Learned estimates of DFT results for real and hypothetical materials (not calculations).

SrLaAgOSe2 (Cmcm) / ML-HSE06 hybrid DFT / clamped-ion dielectric permittivity ε(∞): 5.77
Mg2BeWN4 (Pmn21), (230) surface / ML-r²SCAN+rVV10 / E_surf: 1.34 J/m²
GaP/AlAs interface, pseudomorphic on In0.9125Al0.0875As(001) / ML-HSE06 + spin-orbit coupling (remark: this method failed a lab check) / VBM of GaP relative to AlAs: 0.37 eV
Sc3VO (#123) / ML-r2SCAN meta-GGA / predicted E_gap: 0.00 eV
La3Tl2In2BiSe12 (#2) / ML-r²SCAN+rVV10 / effective mass of holes: 1.23 m_e
Si-terminated caesium chloride-type RuSi(111)/Pt(111) interface / ML-r²SCAN+rVV10 (remark: this method failed a lab check) / ideal work of separation: 3.79 J/m²
HfFe6P3O5F25 (#7) / ML-r²SCAN+U+rVV10 / modulus of elasticity in shear: 23.9 GPa
RuZn3/3C-SiC(110) metal-semiconductor junction / ML-r2SCAN meta-GGA / interface energy E_int: 2.08 J/m²
Li2Mg4SiTe3 (Pmmn), (102) surface / ML-r2SCAN meta-GGA / ionisation energy: 4.03 eV
Rh3Pd on amorphous SiO2 / ML-r2SCAN meta-GGA (remark: a learned potential made the glass) / W_sep (unrelaxed): 0.53 J/m²
C5H8LiNO4 (#19) / ML-r2SCAN meta-GGA / bulk modulus B_0: 20.8 GPa
Fm-3m MgO(100)/P-4m2 Si3Ge(112) [diamond structure (110)] junction / ML-r²SCAN+rVV10 with HSE06 band edges / VBM of MgO relative to Si3Ge: -2.90 eV